Estimated by a model fitted to DFT

{"compound": "3C-SiC", "space_group": "F-43m", "system": "Au on the C site next to Au replacing a Si atom", "method": "ML-HSE06", "remark": "shallow levels aren't counted", "-1/-2 charge-state transition energy above the VBM [eV]": 1.78}